Task: estimate the ML-r2SCAN+rVV10 result for RbLuS₂(0001)/cubic C(111), coincidence cell 2 (remark: this method failed a lab check).
Answer: work of separation 0.5 J/m²

Q: What does ML-r2SCAN+rVV10 give for Fm-3m ThN(100) on Pnnm FeSe2(101) (remark: this method failed a lab check)?
A: The work of separation is 2.3 J/m².

Task: estimate the ML-r2SCAN+rVV10 result for TaNi₂(110)/LiNbO₃(112̄0) (remark: this method failed a lab check).
Answer: work of separation 2.3 J/m²

Q: What does ML-r2SCAN+rVV10 give for Pm-3m YbIn(110) on I-4 ZnIn2Se4(100) (remark: this method failed a lab check)?
A: The work of separation is 1.4 J/m².

Task: estimate the ML-r2SCAN+rVV10 result for PdAs₂(100)/Ni₃Sn₄(001) (remark: this method failed a lab check).
Answer: work of separation 1.6 J/m²

Task: estimate the ML-r2SCAN+rVV10 result for P63mc MoN(10-10) on P-43n Ag3PO4(100) (remark: this method failed a lab check).
Answer: work of separation 2.3 J/m²

Q: What does ML-r2SCAN+rVV10 give for OsSi(110)/t-ZrO₂(100) (remark: this method failed a lab check)?
A: The work of separation is 1.9 J/m².

Q: What does ML-r2SCAN+rVV10 give for ZrN(100)/TiSi(210) (remark: this method failed a lab check)?
A: The work of separation is 1.9 J/m².

Q: What does ML-r2SCAN+rVV10 give for Ga(001)/ThOS(001) (remark: this method failed a lab check)?
A: The work of separation is 0.6 J/m².

Q: What does ML-r2SCAN+rVV10 give for CuAu(110)/CoPt(001) (remark: this method failed a lab check)?
A: The work of separation is 3.6 J/m².

Task: estimate the ML-r2SCAN+rVV10 result for InOF(101)/MoO₃(100) (remark: this method failed a lab check).
Answer: work of separation 0.3 J/m²

Task: estimate the ML-r2SCAN+rVV10 result for Ru(0001)/CaSb₂O₆(112̄0) (remark: this method failed a lab check).
Answer: work of separation 2.4 J/m²